Estimated by a model fitted to DFT

Formula & Space group & System & Method & Remark & Result \\
\hline
wurtzite ZnO & - & Nb_Zn-P_Zn complex & ML-estimated HSE06 & - & complex binding energy, Nb_Zn(+2) + P_Zn(+3) → Nb_Zn–P_Zn(+5) -2 eV \\
ZrO2 & P21/c & vacancy-mediated Ca_Zr (V_Zr partner), q = -6, monoclinic & surrogate r2SCAN & - & rate-limiting migration barrier 2.48 eV \\
zinc-blende InP & - & Ti_In substitution beside a N_P substitution & surrogate HSE06 & shallow levels aren't counted & E(+1/0) − E_VBM 0.81 eV \\
β-Si3N4 & - & Li on Si's site next to O on N's site & ML-HSE06 & shallow levels aren't counted & transition level below conduction band (+1/0) 5.47 eV \\
TaC & Fm-3m & Lu migration by the vacancy mechanism, rock-salt, on C's site, paired with a vacancy of C & surrogate r2SCAN & - & kinetic barrier to long-range diffusion 4.28 eV \\
monoclinic HfO2 & - & nearest-neighbor pair of a Na atom at an interstitial site and N on the O site & estimated HSE06 & shallow levels aren't counted & thermodynamic +5/+3 level above the valence band 1.22 eV \\
diamond cubic Si & - & complex of Al on the Si sublattice and the Ag-on-Si substitution at nearest-neighbour separation & estimated HSE06 & - & energy gain upon Ag_Si(+1) + Al_Si(-1) → Ag_Si–Al_Si(0) 1.21 eV \\
h-BN & - & complex of Sn at a site normally held by B and Be at a site normally held by B at nearest-neighbour separation & ML-estimated HSE06 & - & defect-pair binding energy for Be_B(-1) + Sn_B(-1) → Be_B–Sn_B(-2) -0.33 eV \\